Estimates from a network trained on simulations (not first-principles results).

HfZrTi3V(0001) (P3m1, #156); ML-DFT-r2SCAN; vacuum work function: 3.6 eV